Surrogate-model predictions

monoclinic ZrO2 (P21/c), Si on O's site next to interstitial N
functional: ML-HSE06 hybrid DFT
binding energy of the complex (neutral pair from neutral constituents, positive means attraction): 2.88 eV